# Approximate values from a learned model for materials that may not exist (not simulated directly)

formula	symmetry	method	remark	result
Pu$_3$Br$_7$Cl	P3m1	ML-r²SCAN+rVV10	-	predicted band gap with spin-orbit coupling 0.01 eV
Ba$_3$Ca$_6$Ga$_2$Cu$_4$	C2/m	ML-DFT-r2SCAN	-	elastic constant (C13) 16 GPa
CaIr$_2$Sn$_2$	I4/mmm	ML-DFT-r2SCAN	probably metallic, and in good metals electrons carry most of the heat	minimum lattice thermal conductivity 0.549 W/(m K)
SbOF$_3$	P2$_1$2$_1$2$_1$	ML-DFT-r2SCAN	-	largest shear thickness coupling k2 1.3 %
AgCuCoSi2	I-4m2	ML-DFT-r2SCAN	-	width of hyperbolic range 0.000 eV
Th$_2$Cr$_3$Ru$_9$Pt$_3$W$_3$	Pmmm	ML-DFT-r2SCAN	-	interband ε2 (3 eV) 25.1
Ca(NH$_3$)$_2$Cl$_2$	C2/m	ML-DFT-HSE06	-	predicted least direct gap with spin-orbit coupling 6.56 eV
K$_4$NaLiSbN	P-1	ML-r²SCAN+rVV10	-	distance to the next valence band 0.012 eV